ML-DFT (r2SCAN) gives the (001) facet of Ca6 Fe2 Li1 (space group Immm) a surface energy per unit area of 0.52 J m-2.

ML-DFT (PBEsol) predicts that the (201) surface of La3ZnGe2 (space group Pnma) has a surface energy per unit area of 0.96 J m-2.